Calculated results with some random noise added

* β-Si3N4, Mg-on-Si substitution paired with one C atom in place of a host Si atom at nearest-neighbour distance: approximate HSE06 (remark: the host may rearrange around C_Si–Mg_Si(+1)) (+1/0) level measured from the valence band maximum 1.12 eV
* wurtzite AlN, Si_Al substitutional defect and a single Hf atom replacing Al side by side: approximate HSE06 transition level above valence band (+2/+1) 4.3 eV
* monoclinic ZrO2, Ca_Zr-Nb_Zr complex: approximate HSE06 thermodynamic -2/-3 level above the valence band 5.33 eV
* alpha-Al2O3 (space group R-3c), O monovacancy immediately neighbouring one Ca atom in place of a host Al atom: approximate HSE06 (remark: at or just beyond a band edge in HSE06) -1/-2 ionization level above the VBM 8.14 eV
* C (space group Fd-3m), complex of boron on the carbon site and substitutional silicon on the carbon sublattice: approximate HSE06 energy of the 0/-1 transition above the valence band top 0.94 eV
* Hf0.5Zr0.5O2 in hafnia's polar orthorhombic form, with Hf and Zr in alternate (001) planes, nearest-neighbour configuration of substitutional Ga on the Hf site and N occupying one O site: approximate HSE06 (remark: Ga_Hf–N_O(-4) can rearrange into a lower defect; some electrons of Ga_Hf–N_O(-4) may be the host's own; the host may rearrange around Ga_Hf–N_O(-4)) position of the -2/-4 level above the VBM 5.42 eV
* hexagonal La2O3, F substituting for O paired with an extra, interstitial O atom: approximate HSE06 (remark: the host may rearrange around F_O–O_i(+2); the host may rearrange around F_O–O_i(+1)) E(+2/+1) − E_VBM 0.17 eV
* monoclinic HfO2, nearest-neighbour pair of C at a site normally held by O and one Li atom in an interstitial position: approximate HSE06 (remark: C_O–Li_i(+5) may not be converged) (+5/+1) level measured from the valence band maximum 2.46 eV
* diamond-cubic Ge, carbon at a germanium site next to carbon replacing a germanium atom: approximate HSE06 (0/-1) level measured from the valence band maximum 0.07 eV
* zinc-blende SiGe (space group F-43m), complex of an As_Si substitution and a vacant Si site, an ordered alloy: approximate HSE06 (remark: As_Si–v_Si(+1) can rearrange into a lower defect; at or just beyond a band edge in HSE06) transition level above valence band (+2/+1) 0.27 eV
* wurtzite GaN, single In atom replacing Ga adjacent to an extra Ga atom between lattice sites: approximate HSE06 thermodynamic +3/+1 level above the valence band 1.45 eV
* silicon, nearest-neighbor pair of a chromium interstitial and zinc at a silicon site: approximate HSE06 +1/0 charge-state transition energy above the VBM -0.03 eV
* zinc-blende ZnSe, single Zn vacancy as a nearest neighbour of In occupying one Zn site: approximate HSE06 (remark: the host may rearrange around In_Zn–v_Zn(+1)) (+1/0) level measured from the valence band maximum 0.13 eV
* low quartz (SiO2), Mg substituting for Si as a nearest neighbour of Mg occupying one Si site: approximate HSE06 (remark: Mg_Si–Mg_Si(-3) may not be converged; Mg_Si–Mg_Si can rearrange into a lower defect) transition level above valence band (-2/-3) 4.7 eV
* rock-salt MgO, lithium in place of one magnesium atom paired with a missing magnesium atom: approximate HSE06 transition level for -2/-3 relative to the VBM 1.83 eV
* 4H-SiC, substitutional B on the C site and a single C vacancy on neighbouring sites: approximate HSE06 (remark: at or just beyond a band edge in HSE06) transition level above valence band (-1/-2) 3.19 eV
* quartz-type GeO2, vacant germanium site beside hafnium in place of one germanium atom: approximate HSE06 (remark: the host may rearrange around Hf_Ge–v_Ge(+1)) thermodynamic +1/0 level above the valence band 0.28 eV
* C-type Sc2O3, complex of Al on the Sc site and F at an O site: approximate HSE06 thermodynamic +1/0 level above the valence band 4.83 eV
* 2H-WS2, Re in place of one W atom: approximate HSE06 (remark: the donor level of Re_W is probably too deep) location of ε(+1/0) above the valence band edge 0.82 eV
* cubic BN, magnesium atom occupying a boron site next to silicon substituting for boron: approximate HSE06 +1/0 ionization level above the VBM 0.14 eV
* CaF2 (space group Fm-3m), vacancy left by a missing Ca atom and a single La atom replacing Ca side by side: approximate HSE06 (remark: the host may rearrange around La_Ca–v_Ca(+2); a lower state of La_Ca–v_Ca(+2) may be missing; the host may rearrange around La_Ca–v_Ca(+1)) ε(+2/+1) referenced to the valence band edge 0.96 eV
* monoclinic Ga2O3, nearest-neighbor pair of Li in place of one Ga atom and Cl in place of one O atom: approximate HSE06 (remark: the host may rearrange around Cl_O–Li_Ga(+2)) transition level above valence band (+2/+1) 1.07 eV